Estimates, from a fitted model

For each compound: ML-estimated bulk modulus [GPa]; ML-estimated shear modulus [GPa]; ML-estimated highest phonon frequency [cm⁻¹]; ML-estimated thermal conductivity [W/(m K)]
Ir1 K2 O3 | 58, 23.9, 630, 2.55
Al1 Te1 | 27.9, 15.0, 410, 7.9
Tl1.53Cd0.47Mn2O7 | 196, 65, 700, 2.71
Ga2 O7 Si1 Sm2 | 151, 67, 910, 2.82
Ca1 Ce1 O3 | 120, 60, 590, 4.51
Ca2 Mg1 O4 | 116, 65, 690, 4.20
Tl0.7968Li0.0332Fe1.72Se2 | 29.8, 12.2, 310, 1.14
Ca5 O14 Te3 | 123, 66, 790, 2.80
Rb3Pt2O6 | 51, 21.7, 660, 2.97
Cs1 S3 Sn1 | 15.5, 8.5, 390, 0.93
In5 La9 Ni4 | 52, 18.7, 170, 2.28
Ca1 Co4 S7 | 90, 51, 410, 3.70
Bi2 O9 Y4 (Pbam, No. 55) | 97, 53, 690, 2.10
Ag1 H1 | 55, 19.0, 1100, 3.47
Ti5Mo4Ni3C12 | 260, 150, 800, 18.7
Ge2 O7 Sm2 | 139, 57, 860, 2.56
C1 Ga2 Mo3 | 203, 86, 620, 10.9
Mo1 Nb1 O1 | 255, 120, 500, 27.9
Ge1 O1 Zr1 | 164, 91, 440, 17.6
Cs3 I9 P2 | 11.4, 6.3, 260, 0.360
Hf1 O8 W3 (Ia-3, No. 206) | 229, 94, 810, 5.3
Cl1 Cr1 Se1 | 22.6, 19.0, 330, 4.48
Ba0.4Pb0.6HfO3 | 144, 83, 740, 2.28
LiBr0.87Cl0.13 | 27.5, 16.7, 210, 1.26